compound; symmetry; theory; hole density of states mass [m_e]
Pa2O5; C2/c; ML-r²SCAN; 3.20
Na2ThBr4Cl2; C2/m; ML-r²SCAN+rVV10; 3.44